Estimated by a model fitted to DFT

Calculations on interstitial Ta (Ta_i) diffusion in anatase titanium dioxide (q = +2) with ML-DFT-r2SCAN yield a migration barrier of 1.54 eV. Calculations on interstitial Nb (Nb_i) diffusion in gallium phosphide (GaP) (q = +2) with ML-predicted DFT-r2SCAN yield a migration barrier of 1.75 eV. With ML-estimated DFT-r2SCAN, we obtain for vacancy-assisted diffusion of substitutional Ba on Sn sites in rutile tin dioxide (q = -6) a migration barrier of 3.32 eV. With surrogate DFT-r2SCAN, we obtain for Ba migration by the vacancy mechanism in AlAs [F-43m] (zinc-blende, on Al's site, paired with a vacancy of Al, charge -4) a migration barrier of 2.34 eV.